Machine-learning estimates, not calculations

## wurtzite ZnO (P63mc), Be on Zn's site next to Si on O's site
ML-HSE06 results
remark: shallow levels aren't counted
+5/+4 transition level relative to the CBM (downward): 2.5 eV

## monoclinic HfO2 (P21/c), Lu_Hf-Co_i pair
surrogate HSE06 results
remark: shallow levels aren't counted
transition level below conduction band (+2/+1): 4.12 eV

## zircon-type HfSiO4, nearest-neighbor pair of substitutional Sr on the Si sublattice and As in place of one O atom
ML-estimated HSE06 results
remark: shallow levels aren't counted
charge transition level (-1/-2) below the conduction band minimum: 3.06 eV

## beta-Si3N4, C substituting for N directly beside a single B atom replacing Si
ML-HSE06 results
remark: shallow levels aren't counted
distance of the 0/-1 level below the conduction band: 3.32 eV

## alpha-quartz SiO2, As at an O site beside Al replacing a Si atom
estimated HSE06 results
remark: shallow levels aren't counted
transition level below conduction band (0/-1): 3.65 eV

## 2H-AlN, Sc on the Al sublattice directly beside the Y_Al substitutional defect
ML-estimated HSE06 results
remark: shallow levels aren't counted
0/-1 thermodynamic level below the CBM: 0.12 eV

## monoclinic ZrO2, Na on Zr's site next to Ti on Zr's site
surrogate HSE06 results
remark: shallow levels aren't counted
+1/-1 transition level relative to the CBM (downward): 4.54 eV

## rhombohedral perovskite LaAlO3, B_La substitution paired with Zn substituting for La
ML-predicted HSE06 results
remark: shallow levels aren't counted
-1/-3 transition level relative to the CBM (downward): 0.77 eV